{"compound": "ReTi/Al2O3 interface, interfacial oxygen 7 nm⁻²", "method": "ML-r²SCAN", "remark": "a learned potential made the glass", "unrelaxed work of adhesion [J m⁻²]": 2.8}
{"compound": "largely disordered Be3Mg on amorphous Al2O3", "method": "ML-r²SCAN", "remark": "a learned potential made the glass", "unrelaxed work of adhesion [J m⁻²]": 2.7}
{"compound": "Mn3Zr on amorphous ZrO2", "method": "ML-r²SCAN", "remark": "a learned potential made the glass", "unrelaxed work of adhesion [J m⁻²]": 3.6}
{"compound": "crystalline Ni3Sc/ZrO2 interface, interfacial oxygen 7 nm⁻²", "method": "ML-r²SCAN", "remark": "a learned potential made the glass", "unrelaxed work of adhesion [J m⁻²]": 4.0}